## monoclinic Cd$_2$Si$_2$As$_3$P (101) surface (C2)
ML-r2SCAN+rVV10 results
valence band maximum below the vacuum level: 5.4 eV

## tetragonal SrBaNCl (100) surface (P$\bar{4}$)
ML-r2SCAN+rVV10 results
valence band maximum below the vacuum level: 2.6 eV

## monoclinic AuAsO$_4$ (11$\bar{1}$) surface (C2/c)
ML-DFT-r2SCAN results
valence band maximum below the vacuum level: 7.8 eV

## cubic InY$_3$O$_6$ (111) surface (Ia$\bar{3}$)
ML-DFT-r2SCAN results
valence band maximum below the vacuum level: 5.9 eV

## monoclinic zinc molybdenum oxide (ZnMoO$_4$) (P2/c), (010) slab
ML-r2SCAN+U+rVV10 results
valence band maximum below the vacuum level: 7.5 eV

## tetragonal Mn$_2$Be$_2$Zn$_9$As$_2$Te$_{10}$ (001) surface (P$\bar{4}$m2)
ML-r2SCAN+rVV10 results
valence band maximum below the vacuum level: 5.0 eV

## CuGePSe (Pca21), (010) surface
ML-DFT-r2SCAN results
valence band maximum below the vacuum level: 4.8 eV

## tetragonal germanium(IV) oxide (GeO$_2$) (I$\bar{4}$2d), (100) slab
ML-DFT-r2SCAN results
valence band maximum below the vacuum level: 8.5 eV

## Li3Cd2SbO6 (P-6), (12-30) surface
ML-DFT-r2SCAN results
valence band maximum below the vacuum level: 5.5 eV

## hexagonal Ga$_3$AlN$_4$ (10$\bar{1}$0) surface (P6$_3$mc)
ML-DFT-r2SCAN results
valence band maximum below the vacuum level: 5.8 eV

## CaY2Te4 (Pnma), (100) surface
ML-r2SCAN+rVV10 results
valence band maximum below the vacuum level: 5.1 eV

## AgGaSe2 (I4/mcm), (100) surface
ML-DFT-r2SCAN results
valence band maximum below the vacuum level: 5.7 eV